Approximate values: calculated results with some random noise added.

In the case of the N-Ga pair (N_O–Ga_Ge) in rutile germania (P4_2/mnm, No. 136) (remark: Ga_Ge–N_O(+3) has rearranged away from the named sites; the host may rearrange around N_O(+4)), the binding energy (positive if they attract) (Ga_Ge(-1) + N_O(+4) → Ga_Ge–N_O(+3)) from approximate HSE is 3.09 eV.
For the S-B pair (S_Ge–B_Ge) in diamond-cubic germanium (Fd-3m, No. 227), the lowest energy found relative to the nearest pair (charge +1, 5.68 Å apart) at the approximate r²SCAN level of theory is about -0.02 eV.
Question: For the Si0.5Ge0.5/Ge(001) heterojunction with an interfacial Ge or Si atom replaced by Tl (0.78×10¹⁴ per cm²) (remark: the alloy is an ordered stand-in), what is the segregation energy (from the interior of Ge) in approximate r²SCAN? Answer: about 0.10 eV.
This section concerns a Sb2Te2Se/PtSTe heterobilayer (remark: this method failed a lab check: barrier for holes), whose hole barrier from the lower sheet into the upper in approximate r2SCAN+rVV10 with HSE06 band edges is 0.40 eV.
The energy relative to the main interface site (in place of N, in the interior of GaN) for S_N at the In0.25Ga0.75N/GaN(0001) interface (2.85×10¹⁴ per cm²), according to approximate HSE, is about 0.47 eV.
[approximate HSE06 with spin–orbit coupling] The electron barrier from the first layer into the second for GaAs/In0.25Ga0.75As0.375P0.625 on GaAs(001) is 0.11 eV.
Turning to the Si-S pair (Si_Hf–S_O) in monoclinic hafnia (P2_1/c, No. 14) (remark: some electrons of S_O–Si_Hf(-2) may be the host's own; a level of S_O–Si_Hf may be missing), the approximate PBE0 transition level above valence band (0/-2) amounts to 5.87 eV.
